All values below are estimates from a machine-learned model of what the named method would give, not calculations or measurements. Some random noise has been added.

The ML-predicted r2SCAN value of the dopant segregation energy (best interface site relative to the semiconductor interior, negative if the interface is preferred) for Ni2B on Si(111) with Sb at a site normally held by Si at the interface (remark: an idealized interface) is -0.5 eV.
Modelling a pair of adjacent defects in Ga2O3 comprising a single O vacancy and Pd at a site normally held by Ga with ML-predicted HSE06, one finds that the neutral binding energy (referenced to the two isolated neutral defects, positive if pairing is favoured) is 0.8 eV.
The ML-predicted HSE06 data give the binding energy (separated minus paired, all defects neutral) for the O interstitial adjacent to the Cl_O substitutional defect in anatase TiO2 as about 1.6 eV.
Method: ML-predicted HSE06; property: defect binding energy (pair and separate parts all uncharged, positive means bound); structure: a vacancy on the La sublattice with Nb substituting for La as its nearest neighbour in La2O3 (P-3m1); value: 4.5 eV.
For a system consisting of Hf(0001) bonded to polar orthorhombic hafnia-type ZrO2(210) with 13.8 atoms of P per square nanometre in between (remark: not checked against measurements), the ML-predicted r2SCAN work of separation is 0.26 J/m2.
System: HfO2(210) (polar orthorhombic hafnia structure) covered first with 3.5 atoms/nm² of B and then with TiAl(101) (remark: not checked against measurements); functional: ML-predicted r2SCAN; relaxed separation energy per unit area: 1.56 J/m².
We report the ML-predicted r2SCAN solute segregation energy (energy with the dopant at its preferred interface site less that with it in the semiconductor) for a substitutional Se atom at the interface of CaGe2 on Si(111) (remark: an idealized interface) as -1.6 eV.
Evaluating the film-substrate work of separation (including relaxation, with the impurity remaining on the surface where it is more stable) for Pt(111) on delafossite-type PtCoO2(01-12) with 2.9 Ti atoms per square nanometre trapped beneath the film (remark: this method has passed no lab check, and failed one on pairs that react) with ML-predicted r2SCAN+rVV10 gives about 2.73 J/m².
